{"compound": "Mn(H2VO2)2", "space_group": "R-3", "method": "ML-r2SCAN", "zero point energy [meV/atom]": 133}
{"compound": "rock salt BaPo", "method": "ML-r2SCAN+rVV10", "zero point energy [meV/atom]": 13.1}
{"compound": "P2S7", "space_group": "P21/c", "method": "ML-r2SCAN+rVV10", "zero point energy [meV/atom]": 52.2}
{"compound": "SrB12H12", "space_group": "P31c", "method": "ML-r2SCAN", "zero point energy [meV/atom]": 191}
{"compound": "aluminum sulfide (AlS2)", "space_group": "C2/m", "method": "ML-r2SCAN+rVV10", "zero point energy [meV/atom]": 51.1}
{"compound": "Au-Co compound AuCo3", "space_group": "P321", "method": "ML-r2SCAN", "zero point energy [meV/atom]": 30.6}
{"compound": "ZrMoP3Pt2", "space_group": "P-31m", "method": "ML-r2SCAN", "zero point energy [meV/atom]": 40.1}
{"compound": "KAg3HfS4", "space_group": "P-43m", "method": "ML-r2SCAN+rVV10", "zero point energy [meV/atom]": 29.3}
{"compound": "strontium barium telluride (Sr2BaTe3)", "space_group": "P-3m1", "method": "ML-r2SCAN+rVV10", "zero point energy [meV/atom]": 17.0}
{"compound": "Al2OGe", "space_group": "Cmc21", "method": "ML-r2SCAN", "zero point energy [meV/atom]": 55.1}
{"compound": "ZnH4B4O4", "space_group": "C2/c", "method": "ML-r2SCAN", "zero point energy [meV/atom]": 169}
{"compound": "scandium nickel bismuth oxide (ScNiBiO)", "space_group": "P4/nmm", "method": "ML-r2SCAN", "zero point energy [meV/atom]": 38.5}
{"compound": "sodium palladium ruthenium fluoride (Na2PdRuF8)", "space_group": "P-1", "method": "ML-r2SCAN", "zero point energy [meV/atom]": 50.0}
{"compound": "barium platinum arsenide (BaPt2As2)", "space_group": "I4/mmm", "method": "ML-r2SCAN", "zero point energy [meV/atom]": 21.0}
{"compound": "BaBi2S2O3", "space_group": "R-3m", "method": "ML-r2SCAN+rVV10", "zero point energy [meV/atom]": 40.6}
{"compound": "double half-Heusler Ti2Ni2InSb", "method": "ML-r2SCAN", "zero point energy [meV/atom]": 36.0}
{"compound": "KTl2CoBr4Cl2", "space_group": "Pmn21", "method": "ML-r2SCAN+U+rVV10", "zero point energy [meV/atom]": 19.0}
{"compound": "HfCo3P2", "space_group": "C2/m", "method": "ML-r2SCAN", "zero point energy [meV/atom]": 47.4}
{"compound": "Na2Zn2SiS5", "space_group": "P21", "method": "ML-r2SCAN", "zero point energy [meV/atom]": 41.1}
{"compound": "Ba2CaSe5", "space_group": "P-3m1", "method": "ML-r2SCAN+rVV10", "zero point energy [meV/atom]": 21.4}
{"compound": "strontium zinc platinum oxide (Sr3ZnPtO6)", "space_group": "R3m", "method": "ML-r2SCAN", "zero point energy [meV/atom]": 53.4}
{"compound": "Sr2Bi2O2S3", "space_group": "C2/m", "method": "ML-r2SCAN+rVV10", "zero point energy [meV/atom]": 36.1}
{"compound": "radium strontium sulfide (Ra4SrS5)", "space_group": "Immm", "method": "ML-r2SCAN+rVV10", "zero point energy [meV/atom]": 23.6}
{"compound": "La3(BO3)S3", "space_group": "P-1", "method": "ML-r2SCAN", "zero point energy [meV/atom]": 59.9}
{"compound": "Zn4Se3S", "space_group": "R3m", "method": "ML-r2SCAN", "zero point energy [meV/atom]": 31.2}
{"compound": "BaSbF5", "space_group": "P21/c", "method": "ML-r2SCAN", "zero point energy [meV/atom]": 40.4}
{"compound": "Cr4Ga2FePb2O17", "space_group": "P42/mnm", "method": "ML-r2SCAN+U", "zero point energy [meV/atom]": 69.2}
{"compound": "TlF2PO3", "space_group": "Pna21", "method": "ML-r2SCAN", "zero point energy [meV/atom]": 78}
{"compound": "Y2B3Sb2", "space_group": "Fd-3m", "method": "ML-r2SCAN", "zero point energy [meV/atom]": 58.8}
{"compound": "sodium cobalt oxide (Na6CoO4)", "space_group": "P-1", "method": "ML-r2SCAN+U", "zero point energy [meV/atom]": 47.2}
{"compound": "MoPO4", "space_group": "Cmcm", "method": "ML-r2SCAN+U", "zero point energy [meV/atom]": 93}
{"compound": "lead gallium osmium oxide (Pb4GaOsO8)", "space_group": "Cmmm", "method": "ML-r2SCAN", "zero point energy [meV/atom]": 49.5}